| Crystal | Space group | Method | Result |
|---|---|---|---|
| rhombohedral Ba1 Ga2 Hf2 Mn2 Zn10 | No. 160 | ML-r²SCAN | formation energy -0.20 eV per atom |
| I4/mmm Bi2O2Se(103) on I-4 ZnAl2Te4(001), fit 2 | - | ML-r2SCAN+rVV10 with HSE06 band edges | VBO (Bi$_2$O$_2$Se relative to ZnAl$_2$Te$_4$) -0.85 eV |